Crystal	Symmetry	System	Theory	Remark	Result
monoclinic HfO6Pd2	C2/m	-	ML-HSE06	-	ΔEf -1.36 eV atom⁻¹
BaNbPO9	Cmmm	(010) surface	ML-r2SCAN+U	-	specific surface energy 0.31 J/m²
tetragonal InMgTe4Th	I-4	neutral Mg-site vacancy, Mg-rich growth conditions	ML-r2SCAN+rVV10	-	E_form 1.89 eV
amorphous In-Ga-Al-Sn-O (cation ratio In:Ga:Al:Sn = 44:27:19:10)	-	-	ML-r2SCAN+rVV10	a learned potential made the glass	mass per unit volume 5.83 g/cm^3